Estimated by a model fitted to DFT

2H-MoS2 (P63/mmc), F on S's site next to Si on S's site by ML-estimated HSE06 => binding energy (positive if they attract) (F_S(+1) + Si_S(0) → F_S–Si_S(+1)) 0.25 eV
ferroelectric orthorhombic HfO2, v(O)–O(Hf) by ML-HSE06 => binding energy (positive if they attract) (O_Hf(-2) + v_O(+2) → O_Hf–v_O(0)) 2.49 eV
GaN, diffusion of interstitial iron, +3 charge state by ML-predicted HSE06 => migration barrier 1.55 eV
GaP, Li(i)–C(Ga) by estimated HSE06 => binding energy (positive if they attract) (between neutral defects) 1.55 eV
zinc-blende ZnSe (F-43m), B on Zn's site next to Ti on Zn's site by ML-estimated HSE06 (remark: shallow levels aren't counted) => transition level above valence band (+2/+1) 1.21 eV
ZnO, K(i)–Cl(O) by ML-estimated HSE06 => binding energy (positive if they attract) (Fermi level at mid-gap) -0.46 eV
α-quartz SiO2, F(O)–As(O) by ML-predicted HSE06 (remark: shallow levels aren't counted) => transition level above valence band (+3/+2) 0.26 eV
monoclinic ZrO2 (#14), Cl(i)–Ca(Zr) by surrogate HSE06 => binding energy (positive if they attract) (Ca_Zr(-2) + Cl_i(+1) → Ca_Zr–Cl_i(-1)) 1.06 eV
BAs (#216), diffusion of boron-site nickel via boron vacancies, zinc-blende, neutral by estimated r²SCAN => migration barrier 3.46 eV
hexagonal La2O3 (#164), Cl(i)–Si(La) by ML-estimated HSE06 => binding energy (positive if they attract) (Si_La(+1) + Cl_i(+1) → Si_La–Cl_i(+2)) 0.5 eV
cubic Y2O3 (#206), Ta(Y)–Ga(O) by ML-HSE06 (remark: shallow levels aren't counted) => transition level above valence band (-1/-2) 5.53 eV
C (Fd-3m), Cl on C's site next to O on C's site by estimated HSE06 => binding energy (positive if they attract) (between neutral defects) 6.05 eV